Formula, Symmetry, Functional, Ideal solar cell efficiency for a 0.5 μm thick absorber with direct absorption only [%]
K2NaAlSb2, Ibam, ML-r²SCAN+rVV10 shifted to the HSE06 gap, 18.1
Ba2VN3, C2/c, ML-r²SCAN shifted to the HSE06 gap, 13.0